strontium zinc oxide (No. 166) by ML-r²SCANh -> energy of formation -2.20 eV per atom
dimolybdenum nitride (001) deposited on calcium oxide (100) by ML-r²SCAN+rVV10 (remark: this method failed a lab check) -> work of separation 1.05 J/m²
Cu₂Na₂B₁₂O₂₁ (No. 15), neutral V_O defect, O-rich conditions by ML-DFT (r2SCAN) -> defect formation energy 4.85 eV
a-Al₂O₃-P₂O₅-HfO₂ (31.7 mol% Al₂O₃ and 30.9 mol% P₂O₅, balance HfO₂) by ML-r²SCAN with HSE06's shift (remark: a learned potential made the glass; this method failed a lab check) -> estimated Tauc gap 6.34 eV
PtScSb (No. 216), F_Sb defect by ML-hybrid DFT (HSE06) (remark: further charges may be stable) -> transition level above valence band (0/-1) 0.31 eV
KNaCdO2 (C2/c), Y on Na's site by ML-r²SCAN with HSE06 band edges (remark: further charges may be stable) -> transition level above valence band (0/-1) 2.85 eV
PS₂ (101̄) surface (No. 4), from the bulk band edges by ML-hybrid DFT (HSE06) -> ionization potential 6.29 eV
V₂MgSe₃ (No. 193) by ML-DFT (r2SCAN) -> mean electron mass 1.98 electron masses
Au₃Y/zirconia interface by ML-DFT (r2SCAN) (remark: a learned potential made the glass) -> unrelaxed work of separation 2.07 J/m²
platinum(111)/BaSiN₂(010) Schottky contact by ML-r²SCAN+rVV10 with HSE06 band edges (remark: this method failed a lab check) -> electron barrier 3.75 eV
RhFeTa (No. 62), vacancy-mediated Fe self-diffusion, path: the easiest by ML-r²SCAN on a learned potential's paths -> migration barrier 1.18 eV
Sr₂Cs₂SbAsO₆ (No. 4) by ML-r²SCAN and HSE06 -> static permittivity 9.0
manganese(II) fluoride (No. 136), Fᵢ diffusion, ion charge: -1, path: the easiest by ML-r²SCAN on a learned potential's paths -> migration barrier 0.08 eV
ordered LaLu₂Se₀.₅S₁.₅N₂ (No. 6) by ML-r²SCAN+rVV10 -> bulk modulus 97 GPa
Ti7TaTe8 (Fm-3m), Ta and Ti on each other's sites, charge: 0 by ML-DFT (r2SCAN) -> energy to exchange two nearby atoms 0.43 eV
TbCsTe₄ (111) surface (No. 125) by ML-DFT (r2SCAN) -> surface energy 0.32 J/m²